Surrogate-model predictions for materials that may not exist

With ML-HSE, we obtain for Ba2Ca2As2O in P-1, no. 2 an optical permittivity ε_opt of 6.69.

Calculations on LiY2CuSe4 in P2_1/c, no. 14 with ML-r2SCAN and r2SCAN+rVV10 yield an optical permittivity ε_opt of 6.93.

With ML-r²SCAN, we obtain for Ca5PdO6 in C2/m, no. 12 an electronic contribution to the dielectric constant from r2SCAN of 4.31.

Calculations on ordered Zr0.125Ti0.875O2 in Immm, no. 71 with ML-HSE yield an optical permittivity ε_opt of 5.90.

With ML-r2SCAN+U and HSE06, we obtain for MnCr3(FeO3)4 in R32 an optical permittivity ε_opt of 5.76.

Calculations on GaHgTeSe4 in I4/m with ML-r2SCAN and r2SCAN+rVV10 yield an optical permittivity ε_opt of 11.0.

Calculations on K2Cu(SO4)2·6H2O in P2_1/c, no. 14 with ML-r²SCAN yield an electronic contribution to the dielectric constant from r2SCAN of 2.35.

With ML-r²SCAN, we obtain for Ga7Ti2V7O32 in P1, no. 1 an electronic contribution to the dielectric constant from r2SCAN of 4.37.

With ML-r2SCAN and r2SCAN+rVV10, we obtain for Ba2InF7 in P4/mbm, no. 127 an optical permittivity ε_opt of 2.39.

Calculations on Pd5Ga4O16 in C2/m, no. 12 with ML-HSE yield an optical permittivity ε_opt of 5.79.

With ML-r²SCAN, we obtain for potassium hexafluororhodate(IV) in P-3m1, no. 164 an optical permittivity ε_opt of 2.58.

With ML-r2SCANh, we obtain for GeW2O8 in P2_13, no. 198 an optical permittivity ε_opt of 3.26.

With ML-HSE, we obtain for ordered RbY2In0.5Ga0.5Se4 in P4mm, no. 99 an optical permittivity ε_opt of 6.52.

Calculations on FeZrSbO6 in P312, no. 149 with ML-r2SCAN+U and HSE06 yield an optical permittivity ε_opt of 4.58.

With ML-r²SCAN, we obtain for RaPdO3 in P6_3mc, no. 186 an optical permittivity ε_opt of 5.43.

Calculations on KAgCu2Br4 in I222, no. 23 with ML-HSEsol yield an optical permittivity ε_opt of 3.39.

Calculations on MnTi2O5 in Cmcm, no. 63 with ML-r²SCAN yield an electronic contribution to the dielectric constant from r2SCAN of 5.63.

Calculations on CaMg2As2 in P-3m1, no. 164 with ML-r²SCAN yield an optical permittivity ε_opt of 7.69.

With ML-HSE, we obtain for Y6Ti17O43 in P-1, no. 2 an optical permittivity ε_opt of 4.92.

With ML-HSE, we obtain for TiAsO4 in I4_1md, no. 109 an optical permittivity ε_opt of 5.65.

With ML-HSE, we obtain for Ba2HgOF6 in Cc an optical permittivity ε_opt of 2.71.

Calculations on LiBa2Sc5O10 in P2_1/m, no. 11 with ML-r²SCAN yield an optical permittivity ε_opt of 4.16.

Calculations on SrZn2As2 in P-3m1, no. 164 with ML-HSE yield an optical permittivity ε_opt of 10.3.

With ML-HSE, we obtain for Cs3Nb2S11 in P2_1/c, no. 14 an optical permittivity ε_opt of 4.34.

Calculations on K4OsO4 in C2/m, no. 12 with ML-HSE yield an optical permittivity ε_opt of 2.99.

Calculations on potassium metagermanate in Cmcm, no. 63 with ML-r²SCAN yield an optical permittivity ε_opt of 2.73.

With ML-HSE, we obtain for Na5NbO5 in C2/m, no. 12 an optical permittivity ε_opt of 2.95.

With ML-r²SCAN, we obtain for ordered BaTe0.125Se0.75S0.125 in R-3c, no. 167 an electronic contribution to the dielectric constant from r2SCAN of 4.84.

Calculations on barium orthostannate in P4_2/mbc, no. 135 with ML-r²SCAN yield an optical permittivity ε_opt of 3.92.

With ML-r2SCAN and r2SCAN+rVV10, we obtain for C6H12MgO14P2 in P-1, no. 2 an optical permittivity ε_opt of 2.54.

Calculations on BiNi2AlO6 in Pnma with ML-HSE yield an optical permittivity ε_opt of 5.21.

Calculations on MgBe3Se4 in Pmn2_1, no. 31 with ML-r²SCAN yield an electronic contribution to the dielectric constant from r2SCAN of 5.22.